| formula | space group | theory | formation energy E_f calculated with spin–orbit coupling (SOC) [eV/atom] |
|---|---|---|---|
| Y2NbBi | P4/mmm, #123 | ML-r²SCAN | -0.35 |